Machine-learning estimates, not calculations

the tetragonal AlInAs2 (112) [zincblende (110)]/orthorhombic SiS2 (010) interface was studied in surrogate r2SCAN+rVV10, where its ideal work of separation equals 0.2 J m-2.